Compound & Symmetry & Functional & Remark & Result \\
\hline
non-crystalline Al–Zr–Hf–Ti–O (10.9 at.% Al, 9.1 at.% Zr, 8.1 at.% Hf, 7 at.% Ti and 64.9 at.% O) & - & ML-r2SCAN+rVV10 & a learned potential made the glass & Young's modulus 142 GPa \\
non-crystalline Sn–Zn–Ga–O (25 at.% Sn, 6.5 at.% Zn, 4.7 at.% Ga and 63.7 at.% O) & - & ML-r2SCAN+rVV10 & a learned potential made the glass & formation energy -1.75 eV/atom \\
TiGaLaCaO6 & Pc & ML-r2SCAN+U & - & bulk modulus 187 GPa \\
NaZn2F5 (sodium zinc fluoride) & Cmcm & ML-DFT-r2SCAN & - & static dielectric constant 7.9 \\
non-crystalline GaSbTeS (atomic ratio Ga:Sb:Te:S = 35:19:9:37) & - & ML-r2SCAN+rVV10 & a learned potential made the glass & formation energy -0.43 eV/atom \\
NiH2F4 & Fddd & ML-r2SCAN+U & - & hole mass 10.5 m_e \\
non-crystalline GaAsSe (atomic ratio Ga:As:Se = 33:31:36) & - & ML-r2SCAN+rVV10 & a learned potential made the glass & density 4.86 g/cm³ \\
Pm-3m Ca3SnO(100) on I4/mmm Ba2PbO4(001) & - & ML-r2SCAN+rVV10 with HSE06 band edges & - & valence offset (film less substrate) 3.35 eV \\